Predictions of a model fitted to DFT (not first-principles results)

Er(NO<sub>3</sub>)<sub>3</sub> (P2<sub>1</sub>/c) | ML-DFT (r2SCAN) | m<sub>h</sub>* 13.8 mₑ
Rb<sub>5</sub>Mg<sub>4</sub>I<sub>6</sub>Br<sub>6</sub>Cl (P-62c) | ML-r2SCAN+rVV10 | m<sub>h</sub>* 3.10 mₑ
KLiF<sub>2</sub> (Cmcm) | an ML model of a calculation of effective masses (r2SCAN on HSE06's structure, without spin-orbit coupling) | average effective mass of holes 5.5 mₑ
CsHAt2O6 (Pm) | ML-DFT (r2SCAN) | m<sub>h</sub>* 1.26 mₑ
Mg<sub>31</sub>ZnO<sub>32</sub> (P4/mmm) | ML-DFT (r2SCAN) | m<sub>h</sub>* 3.02 mₑ
C<sub>5</sub>H<sub>4</sub>ClBO (Fdd2) | ML-r2SCAN+rVV10 | m<sub>h</sub>* 5.2 mₑ
Rb2TlNpS4 (P2/m) | ML-r2SCAN+rVV10 | m<sub>h</sub>* 1.21 mₑ
Ra2Pt3O8 (C2/m) | ML-DFT (r2SCAN) | m<sub>h</sub>* 2.38 mₑ
BeMgSi<sub>2</sub>P<sub>4</sub> (I-4) | ML-HSE06 with spin-orbit coupling where it matters, averaged at 300 K, over all directions | HSE06 mean hole effective mass m<sub>h</sub>* 0.56 mₑ
LaNiO<sub>2</sub>(AsO<sub>4</sub>) (P2<sub>1</sub>/m) | ML-DFT (r2SCAN) | m<sub>h</sub>* 3.8 mₑ
NiVF<sub>4</sub> (C2/c) | ML-DFT (r2SCAN) | m<sub>h</sub>* 21.8 mₑ
CaY<sub>8</sub>Ni<sub>3</sub>F<sub>32</sub> (C2/m) | ML-r2SCAN+U | m<sub>h</sub>* 26.3 mₑ